| crystal | symmetry | functional | mean phonon frequency [cm-1] |
|---|---|---|---|
| Ba2 Ge1 P2 Sb2 Sr2 | C2, no. 5 | ML-r2SCAN+rVV10 | 129 |
| W3Cr3N | Fd-3m | ML-r2SCAN | 250 |